Estimates from a network trained on simulations

Rb3SeS2 (space group P61, No. 169) by ML-r²SCAN → clamped-ion permittivity ε_∞ computed with the r2SCAN functional 3.14